Estimated by a model fitted to DFT

surrogate HSE06 gives the As_Ga-Ni_i complex in zinc-blende GaAs (remark: shallow levels aren't counted) a depth of the +1/0 level below the CBM of 0.75 eV.

ML-estimated HSE06 predicts that the Ag_Al-Ti_Al pair in α-Al2O3 [R-3c] (remark: shallow levels aren't counted) has a transition level above valence band (+1/0) of 0.88 eV.